Estimated by a model fitted to DFT

Q: What does surrogate hybrid DFT (HSE06) give for a vacancy of O next to interstitial vanadium (V, which isn't a vacancy) in HfO2 [Pca21]?
A: The binding energy E_b for V_O^{×} + vanadium_i′ -> (V_O–vanadium_i)′ (energy released on pairing) is 1.34 eV.